| crystal | symmetry | method | remark | highest optical phonon frequency at Γ [cm⁻¹] |
|---|---|---|---|---|
| SbO5As | P4/n | ML-r2SCAN | without LO-TO splitting | 947 |
| Zn3In5Ga5Ni2O20 | Cm | ML-r2SCAN | without LO-TO splitting | 684 |
| B1 niobium(II) oxide | - | ML-r2SCAN | without LO-TO splitting | 443 |
| RbPtF4·2H2O | C2/c | ML-r2SCAN+U | without LO-TO splitting | 3712 |
| BiLaSr2O6 | C2/m | ML-r2SCAN | without LO-TO splitting | 633 |
| CuCo2O4 | C2/m | ML-HSE06 | without LO-TO splitting | 698 |
| Sn2FeMgO6 | C2/c | ML-r2SCAN+U | without LO-TO splitting | 693 |
| Ce2NBr3 | Ibam | ML-r2SCAN+U | without LO-TO splitting | 523 |
| Li4TaN3 | Ibca | ML-r2SCAN | without LO-TO splitting | 880 |
| AlHfV2S4 | I-42m | ML-r2SCAN+rVV10 | without LO-TO splitting | 414 |
| Bi2GeMoO8 | I-4 | ML-r2SCAN | without LO-TO splitting | 849 |
| CdAg2SiTe2S2 | Fmm2 | ML-HSEsol | without LO-TO splitting | 465 |